Approximate values from a learned model for materials that may not exist:

rhombohedral Fe6W5Ti2 in R-3m | ML-r2SCAN | modulus of elasticity in tension 266 GPa
RhBi/silicon(110), with In segregated at the interface | ML-r²SCAN with HSE06 band edges (remark: this method failed a lab check) | hole injection barrier 0.50 eV
body-centered tetragonal indium(110)/hexagonal titanium(0001) junction, fit 3 | ML-r²SCAN+rVV10 | contact potential across the interface -0.59 eV
C11H13N5O4 in P21 | ML-r²SCAN+rVV10 | bulk-to-shear modulus ratio 2.40
rhombohedral Mo2ZrTe4Sb2 in R3m | ML-r²SCAN+rVV10 | crystal density 7.54 g/cm3
orthorhombic InAuLa2 in Amm2 | ML-r2SCAN | R(450 nm) 48.9 %
monoclinic C3H4FeS5 in Pc | ML-r²SCAN+U+rVV10 shifted to the HSE06 gap | estimated optical absorption onset relative to E_g 0.072 eV
tetragonal Ru2PdFe3 in P4/mmm | ML-r2SCAN | stiffness coefficient c11 324 GPa